Crystal, Symmetry, Functional, Formation energy [eV per atom]
Sr2GaNbO6, P4/mmm, ML-r2SCAN, -2.94